Estimates from a network trained on simulations for possibly hypothetical materials (not calculations)

GaNi3Y2As4 (P312); ML-r2SCAN; interband ε2 (0.5 eV) 55
Nb2CaAcO6 (P4/mmm); ML-r2SCAN; interband ε2 (0.5 eV) 2.10
Ru6Cu2ZrMg3 (P-3m1); ML-r2SCAN; interband ε2 (0.5 eV) 88
Ti5AgAl4 (P4/mmm); ML-r2SCAN; interband ε2 (0.5 eV) 56
HoMn3Ge (Pm-3m); ML-r2SCAN; interband ε2 (0.5 eV) 52
Bi8Rh5 (P-1); ML-r2SCAN; interband ε2 (0.5 eV) 72
ZnNiCa (P4/nmm); ML-r2SCAN; interband ε2 (0.5 eV) 60
Au3Pd8NiIn12Hf12 (P-62m); ML-r2SCAN; interband ε2 (0.5 eV) 30.3
BaCuGa2Al (I-4m2); ML-r2SCAN; interband ε2 (0.5 eV) 44.1
SnNiSi (P-62m); ML-r2SCAN; interband ε2 (0.5 eV) 67
Pd7SrAs2 (I4/mmm); ML-r2SCAN; interband ε2 (0.5 eV) 47
MgSrO (P4/nmm); ML-r2SCAN; interband ε2 (0.5 eV) 9.0
PtRhAg2 (P4/mmm); ML-r2SCAN; interband ε2 (0.5 eV) 88
Au3Pt3Ni3Ga2 (Cmc21); ML-r2SCAN; interband ε2 (0.5 eV) 102
La2GeTe4 (P-4m2); ML-r²SCAN+rVV10; interband ε2 (0.5 eV) 9.9
MgPd12Ti3 (P4/mmm); ML-r2SCAN; interband ε2 (0.5 eV) 21.6
HfZrPd (Cmcm); ML-r2SCAN; interband ε2 (0.5 eV) 53
Cu2PtW3 (Im-3); ML-r2SCAN; interband ε2 (0.5 eV) 76
Ba3Pt2Ag2Mg4 (P-3m1); ML-r2SCAN; interband ε2 (0.5 eV) 55
GdMg2Ag (Fm-3m); ML-r2SCAN; interband ε2 (0.5 eV) 58
Ni2SiMn4 (I-42m); ML-r²SCAN+rVV10; interband ε2 (0.5 eV) 48
AuCo6Ge (Pm-3); ML-r2SCAN; interband ε2 (0.5 eV) 83
Mg12Sr6Al (R-3); ML-r2SCAN; interband ε2 (0.5 eV) 113
Ta6Zr9Ge10 (P63/mcm); ML-r2SCAN; interband ε2 (0.5 eV) 57
MgY3O (Cmmm); ML-r²SCAN+rVV10; interband ε2 (0.5 eV) 39.7
ZnAu2Hf (P4/mmm); ML-r2SCAN; interband ε2 (0.5 eV) 55
PdAg3Ga3ZnBa2 (I4mm); ML-r2SCAN; interband ε2 (0.5 eV) 71
Sc5Nb9C7 (I4/mmm); ML-r2SCAN; interband ε2 (0.5 eV) 61
In16Ni3Mg4 (P4/mmm); ML-r2SCAN; interband ε2 (0.5 eV) 165
Ga4Yb (C2/m); ML-r2SCAN; interband ε2 (0.5 eV) 65
Ti3Al3PdSe5 (P321); ML-r2SCAN; interband ε2 (0.5 eV) 28.3
Sr2Al3Ni2Sn3 (Pmn21); ML-r2SCAN; interband ε2 (0.5 eV) 48